Crystal & Symmetry & Theory & G [GPa] \\
\hline
cubic Pr$_3$Au$_3$Bi$_4$ & I$\bar{4}$3d, #220 & ML-r2SCAN+rVV10 & 39.9 \\
KNaTiF6 & P312 & ML-r²SCAN & 11.9 \\